- Ti3Sb on top of CdSe(10-10): ML-r2SCAN interface energy -0.26 J/m²
- Cu2SiSe3 (Cc), Mg on Cu's site: ML-DD-RSH-CAM (remark: further charges may be stable) transition level above valence band (+1/0) 1.73 eV
- Na3AgBr4 (Pm-3m): ML-r²SCAN+rVV10 (remark: without LO-TO splitting) highest zone-center phonon 162 cm-1
- NdMn9I17 (P-6m2): ML-r2SCAN bulk modulus 16.2 GPa
- CaMgGaSiAs (P3m1), Mg_Ga: ML-r²SCAN+rVV10 with HSE06 band edges (remark: further charges may be stable) transition level above valence band (+1/0) 0.01 eV
- ZnGeAsP (Cc), In_Zn: ML-HSE06 (remark: further charges may be stable) transition level above valence band (+1/0) 1.60 eV
- amorphous Ga0.6Ca0.4O1.11N0.12 on 4H-SiC: ML-r²SCAN with hybrid band edges (remark: a learned potential made the glass; this method failed a lab check) electron barrier -0.74 eV
- LiCaCdInTe4 (I-4): ML-HSE06 formation energy -0.90 eV/atom
- AgSbO3–LaScO3 heterointerface, strained to KTaO3 (001): an ML model of a dielectric-dependent hybrid + spin-orbit coupling (remark: this method failed a lab check) electron barrier from the first layer into the second 3.95 eV
- Ti2AlN(0001)/LiF(100) Schottky contact: ML-r²SCAN+rVV10 with HSE06 band edges (remark: this method failed a lab check) electron barrier 4.78 eV
- BaCaZnSbAs (Cmc21): ML-r²SCAN and r²SCAN+rVV10 static dielectric constant 17.6
- In2Sb4P2CO (P3m1): ML-r2SCAN plasma frequency 1.38 eV